PrTeCl [P4/nmm, #129], T = 300 K
functional: ML-r²SCAN+rVV10
isotopically pure lattice thermal conductivity: 4.5 W/m-K

Tl₆Ti₂O₇ [R-3, #148], (31-42)-oriented surface
functional: ML-DFT-r2SCAN
r²SCAN ΔE_ads(O): 2.10 eV

HfP₂Te₆ [Fdd2, #43]
functional: ML-DFT-HSE06
ion-clamped dielectric constant: 9.7

Zr₆Fe₅Ge [Fmm2, #42]
functional: ML-DFT-r2SCAN
ΔHf: -0.14 eV per atom

cobalt-scandium metallic glass (88 at.% Co and 12 at.% Sc)
functional: ML-DFT-r2SCAN
remark: a learned potential made the glass
mass density: 7.84 g/cm^3

GaAs/ZnTe heterojunction, (001) orientation, at the in-plane lattice constant of GaAs
functional: ML-HSE06 with spin–orbit coupling
remark: this method failed a lab check
valence band offset ΔEv (positive if lower in ZnTe): -0.35 eV

defect chalcopyrite ZnAl₂Te₄, Mg_Al defect
functional: ML-DFT-HSE06
remark: further charges may be stable
ε(0/1−) − Ev: 0.16 eV

MgAu₃Zn₃ [R-3, #148]
functional: ML-DFT-r2SCAN
bulk modulus B0: 102 GPa

AuZn on Si(111), with segregated In
functional: ML-r²SCAN with HSE06 band edges
remark: this method failed a lab check
Ec − EF at the interface: 0.77 eV

Fm-3m CdF2(111) on I-42d MgGeAs2(101)
functional: ML-r²SCAN+rVV10 with HSE06 band edges
valence band offset ΔEv (positive if lower in MgGeAs₂): -4.54 eV

Er₇Mn₈O₂₄ [Pm, #6]
functional: ML-r²SCAN+U
remark: 4f levels left out
predicted energy gap: 0.06 eV

Hg2SO4 [P2/c]
functional: ML-DFT-r2SCAN
bulk modulus B0: 35.7 GPa

Ca3Sn2O7 [Cmcm], (100) surface
functional: an ML model of the study of adsorption in HSE06 (starting from r²SCAN's structures)
E_ads of CO (HSE06): -0.48 eV

MgSiTa₂Al₃ [P-6m2, #187]
functional: ML-r²SCAN, quasi-harmonic to first order
αV/3 at 300 K (r2SCAN): 9.7 ×10⁻⁶ K⁻¹

LaNb₂B₆ [Immm, #71]
functional: ML-DFT-r2SCAN
ωp: 4.72 eV

Be₄MoN₄ [P6₃mc, #186]
functional: ML-DFT-r2SCAN
ΔHf: -1.03 eV per atom

SrLaW₄ [P6/mmm, #191], (11-24)-oriented surface
functional: ML-DFT-r2SCAN
E_surf: 1.32 J/m²

Ag₂Mo₃OSe₆ [P-62m, #189]
functional: ML-DFT-r2SCAN
predicted energy gap: 0.10 eV

YInSe₃ [Cmcm, #63]
functional: ML-DFT-r2SCAN
r2SCAN-calculated ε_inf: 9.1

Mg₂Rh₂P [P4/mbm, #127], (2 1 0)-oriented surface
functional: ML-DFT-PBEsol
work function φ: 4.16 eV

Ta2S5 [Cmcm], (010) surface
functional: an ML model of the study of adsorption in HSE06+D4 (starting from r²SCAN's structures)
HSE06-D4 adsorption energy of CO: -0.29 eV

Ba₂CaWO₆(112) (I4/m)/SrMg₂As₂(10-11) (P-3m1) interface
functional: ML-r²SCAN+rVV10
remark: this method failed a lab check
ideal work of separation: 0.93 J/m²

Ba₆PdHf₂Mg [R3, #146]
functional: ML-DFT-r2SCAN
predicted energy gap: 0.00 eV

P [R-3m, #166], isolated Mo solute atom
functional: ML-r²SCAN+rVV10
E_sol relative to the pure solute element: 0.77 eV

amorphous aluminum-oxygen-hydrogen (30 at.% Al, 27 at.% O and 43 at.% H, mass density 2.553 g cm⁻³)
functional: ML-r²SCAN+rVV10
remark: a learned potential made the glass
formation energy: -1.47 eV per atom

Nd₆WO₁₂ [R-3, #148], v_O defect, defect formation energy minimized over growth conditions
functional: ML-r²SCAN with HSE06 band edges
remark: further charges may be stable
energy of defect formation with the Fermi level at the gap centre: -0.46 eV

amorphous Be0.5Hf0.5O0.91N0.39 on SiGe
functional: ML-r²SCAN with hybrid band edges
remark: a learned potential made the glass; this method failed a lab check
conduction band offset ΔEc (positive if lower in SiGe): 1.82 eV

C₁₆H₁₇NO₂Se [P2₁, #4]
functional: ML-r²SCAN+rVV10
ΔHf: -0.11 eV per atom

ScRhO₃ [Pnma, #62], (0 0 1)-oriented surface, from the bulk band edges
functional: ML-DFT-r2SCAN
IP: 5.03 eV

MgFe₅Al₉ [I4, #79]
functional: ML-DFT-r2SCAN
ΔHf: -0.18 eV per atom

Yb3Ge5 on Si(111), with segregated Ga
functional: ML-r²SCAN with HSE06 band edges
remark: this method failed a lab check
Ec − EF at the interface: 0.42 eV

crystalline NbN/HfSiO₄
functional: ML-DFT-r2SCAN
remark: a learned potential made the glass
work per unit area to separate the interface without relaxation: 1.34 J/m²